Estimated by a model fitted to DFT

When the Pd_Si-Sc_Si pair in 4H-SiC is calculated with estimated HSE06, the binding energy evaluated at the conduction band's bottom is -0.78 eV.